In0.6875Al0.3125As0.25P0.75/In0.3125Al0.375Ga0.3125As0.6875Sb0.3125 on In0.5625Al0.4375As(001) / ML-HSE06 + spin-orbit coupling (remark: this method failed a lab check) / ΔE_v (In0.6875Al0.3125As0.25P0.75 relative to In0.3125Al0.375Ga0.3125As0.6875Sb0.3125): -0.56 eV
interface of Si0.5625Ge0.40625Sn0.03125 with Ge (substrate: Ge(001)) / ML-HSE06 + spin-orbit coupling (remark: this method failed a lab check) / ΔE_v (Si0.5625Ge0.40625Sn0.03125 relative to Ge): -0.31 eV
interface of Ga0.875Al0.125As with GaSb0.375As0.625 (substrate: AlAs0.375Sb0.625(001)) / ML-HSE06 + spin-orbit coupling (remark: this method failed a lab check) / ΔE_v (Al0.125Ga0.875As relative to GaAs0.625Sb0.375): -0.22 eV
interface of GaP with Ga0.875Al0.125As (substrate: Ge(110)) / ML-HSE06 + spin-orbit coupling (remark: this method failed a lab check) / ΔE_v (GaP relative to Al0.125Ga0.875As): -0.28 eV
interface of Ga0.9375In0.0625N with Mg0.3125Cd0.125Zn0.5625O (substrate: Al0.5Ga0.5N(0001)) / ML-HSE06 + spin-orbit coupling (remark: this method failed a lab check) / ΔE_v (In0.0625Ga0.9375N relative to Mg0.3125Cd0.125Zn0.5625O): 0.22 eV
ZnSe0.4375Te0.5625/GaAs0.5625Sb0.4375 on InP(001) / ML-HSE06 + spin-orbit coupling (remark: this method failed a lab check) / ΔE_v (ZnSe0.4375Te0.5625 relative to GaAs0.5625Sb0.4375): -0.69 eV
interface of In0.1875Ga0.8125As0.0625Sb0.9375 with InP (substrate: InP(001)) / ML-HSE06 + spin-orbit coupling (remark: this method failed a lab check) / ΔE_v (In0.1875Ga0.8125As0.0625Sb0.9375 relative to InP): 1.31 eV
interface of Al0.125In0.875As with Al0.125In0.875P (substrate: InP(001)) / ML-HSE06 + spin-orbit coupling (remark: this method failed a lab check) / ΔE_v (In0.875Al0.125As relative to In0.875Al0.125P): 0.52 eV
interface of In0.6875Al0.25Ga0.0625P with Al0.0625In0.9375P (substrate: InP(001)) / ML-HSE06 + spin-orbit coupling (remark: this method failed a lab check) / ΔE_v (In0.6875Al0.25Ga0.0625P relative to In0.9375Al0.0625P): 0.00 eV
interface of Ge0.8125Si0.1875 with MgSe0.1875S0.8125 (substrate: Si0.03125Ge0.96875(110)) / ML-HSE06 + spin-orbit coupling (remark: this method failed a lab check) / ΔE_v (Si0.1875Ge0.8125 relative to MgS0.8125Se0.1875): 2.54 eV
interface of Al0.8125In0.1875As with AlAs (substrate: Ge(110)) / ML-HSE06 + spin-orbit coupling (remark: this method failed a lab check) / ΔE_v (In0.1875Al0.8125As relative to AlAs): 0.21 eV
In0.0625Ga0.9375N/In0.125Ga0.875N on GaN(0001) / ML-HSE06 + spin-orbit coupling (remark: this method failed a lab check) / ΔE_v (In0.0625Ga0.9375N relative to In0.125Ga0.875N): -0.09 eV